ML-r2SCAN+rVV10 predicts that 1L ZrNCl contacted by IrTe₂ has a unrelaxed work of separation of 0.22 J/m².
ML-r²SCAN predicts that the MnCoGa₆(010) surface [Cmmm, orthorhombic] has a surface energy of 1.08 J/m².
an ML model of a learned potential predicts that melt-quenched amorphous Ga₀.₄₅Si₀.₀₉Se₀.₄₆ has a density of 4.43 g/cm³.
ML-r2SCAN with hybrid band edges gives a 1L MoS₂ channel with an Y₀.₆B₀.₄O₁.₅ dielectric (remark: a learned potential made the glass; this method failed a lab check) an electron barrier of 3.43 eV.
ML-r2SCAN+rVV10 predicts that melt-quenched amorphous hafnium aluminum oxynitride (Al/(Hf+Al) = 0.39, N/(N+O) = 0.4) (remark: a learned potential made the glass) has a Young's modulus of 167 GPa.
an ML model of a learned potential predicts that melt-quenched amorphous Al₀.₈₃Ti₀.₁₇O₁.₅₈ has a density of 3.20 g/cm³.
ML-PBE0 predicts that a Ga substitutional on vanadium (Ga_V) in Na₄Sc₂V₃Zn₄O₁₄ [P2₁, monoclinic] (remark: further charges may be stable) has a transition level above valence band (+1/0) of 0.72 eV.
ML-r2SCAN+rVV10 gives Ag₃InF₆ [P2₁/c, monoclinic] a bulk modulus of 61 GPa.
ML-r2SCAN+rVV10 gives Cs₂RbYCd₂Cl₁₀ [P6₃/m, hexagonal] a hole mass of 5.7 m_e.
ML-HSE06+SOC gives Ge₀.₇₅Si₀.₂₅/Pt₀.₃₇₅Si₀.₆₂₅, (001) orientation, at the in-plane lattice constant of Si (remark: this method failed a lab check) a hole barrier from the first layer into the second of 0.48 eV.
ML-r2SCAN+rVV10 with HSE06 band edges gives a Ga substitutional on S (Ga_S) in ordered CdSe₀.₇₅S₀.₂₅ [Pmm2, orthorhombic] (remark: further charges may be stable) a transition level above valence band (0/-1) of 1.38 eV.
ML-r2SCANh gives LiCe₃Ti₂O₉ [P2₁/c, monoclinic] an electronic permittivity of 5.24.
ML-r2SCAN+rVV10 gives bilayer Al₂Si₄O₁₁ (remark: this method failed a lab check) a work of separation of 0.239 J/m².
ML-HSE06+SOC predicts that GaAs0.5625Sb0.4375/In0.125Ga0.875As0.6875Sb0.3125 on AlAs0.8125P0.1875(001) (remark: this method failed a lab check) has an electron barrier from the first layer into the second of -0.18 eV.
ML-r²SCAN predicts that Sc₂IrPd₃Ge₄ [P4̄m2, tetragonal] has an estimated band gap of 0.00 eV.
ML-r²SCAN predicts that CaMgSi₂ [Pnma, orthorhombic] (remark: without LO-TO splitting) has a highest zone-center phonon frequency of 432 cm⁻¹.
ML-r2SCAN, quasi-harmonic to first order predicts that Fe₃Pd₂Au₄ [I4/mmm, tetragonal] has a mean linear thermal expansion at 300 K by r2SCAN of 15.2 10⁻⁶/K.
ML-HSE predicts that AgZn₂AlS₄ [I4̄2m, tetragonal] has an electronic permittivity of 5.16.
ML-r²SCAN predicts that the Y₂Fe(110) surface [P4₂/mnm, tetragonal] has a work function of 3.07 eV.
ML-DD-RSH-CAM predicts that a Sc substitutional on Y (Sc_Y) in CaFe2O4-type SrY₂O₄ (remark: further charges may be stable) has a transition level above valence band (+1/0) of 1.36 eV.
ML-r²SCAN gives Hf₆CO [P3̄1c, trigonal] a resistivity at 300 K of 96 μΩ cm.
ML-r2SCAN with hybrid band edges gives an InGaAs₂ channel with a B₀.₈Mg₀.₂O₁.₄ dielectric (remark: a learned potential made the glass; this method failed a lab check) an electron barrier of 4.59 eV.
ML-r2SCAN with HSE06's shift predicts that melt-quenched amorphous Ge₀.₃₆Te₀.₃₆Se₀.₂₈ (remark: a learned potential made the glass; this method failed a lab check) has an estimated Tauc gap of 0.73 eV.
ML-r²SCAN predicts that a neutral Cu vacancy in Pr2CuGe3 [Fmmm] (Cu-rich) has a formation energy of 0.74 eV.